Rough figures, taken from calculations and perturbed at random.

With exchange and correlation described by approximate r2SCAN+rVV10, the work of separation per unit area for monoclinic Pd5B2(100) grown on hexagonal tantalum diboride (0001) is 4.62 J/m^2.
Within the approximate r2SCAN+rVV10 with HSE06 band edges approximation, the hole barrier height for tetragonal Sr4P2O(001) contacted by anti-ThCr2Si2-type Gd2BiO2(001) (remark: this method failed a lab check: a barrier's change between two metals on one substrate; 4f levels left out) takes the value 0.83 eV.
Based on approximate dielectric-dependent hybrid + SOC, the CBM of the second layer relative to the first layer for the strontium zirconate/LaSc0.75In0.25O3 heterojunction on a (001) SrZrO3 substrate (remark: this method failed a lab check: barrier for electrons) is estimated at about 1.02 eV.
The approximate HSE06 value of the migration energy barrier Em parallel to the (0 0 1) plane for Cr migration by the interstitial mechanism in YOF (R-3m, rhombohedral, charge +3, unpaired electrons: 3) (remark: r2SCAN's barrier changed by +0.56 eV from the smaller supercell to the larger, so it may not be converged in the cell's size; In r2SCAN the search met a form with two or more host atoms on other elements' sites, 2.6 eV under the path's top) is about 3.5 eV.
For a-Ti0.33Si0.67/Si (contact sample 1, dopant: P_Si, plane 5, site 1, NN: 4 Si), the segregation energy E_seg from the bulk at the approximate r2SCAN (VASP, relaxed) level of theory is -0.19 eV.
Question: For the V_{O}-H_{i} complex in theta-Al2O3 (remark: the atom fills the vacancy), what is the complex binding energy (energy released on pairing) for Fermi level in the middle of the gap in approximate HSE06? Answer: about 1.8 eV.
